{"compound": "MnScGaS₃", "space_group": "#63", "method": "ML-r²SCAN", "distance to the next conduction band of its spin [eV]": 0.05}
{"compound": "ScZnCu2Re2", "space_group": "P-3m1", "method": "ML-r²SCAN", "mean interband ε2 from 800 to 2500 nm": 37.7}
{"compound": "C₄RuIrO₆", "space_group": "#5", "method": "ML-r²SCAN", "formation energy with spin-orbit coupling [eV/atom]": -0.77}
{"compound": "TaRuIrIn", "space_group": "Pmmm", "method": "ML-r²SCAN", "interband ε2 (1.5 eV)": 16.8}